* AgTa3Au8 (R3m): ML-r2SCAN meta-GGA bulk elastic modulus 178 GPa
* Cd4AsBr5 (Immm, #71): ML-r2SCAN meta-GGA bulk elastic modulus 32 GPa
* barium yttrium silver telluride (BaYAgTe$_{3}$) (No. 11): ML-r2SCAN+rVV10 bulk elastic modulus 38 GPa
* zinc thiogallate (No. 97): ML-r2SCAN meta-GGA bulk elastic modulus 58 GPa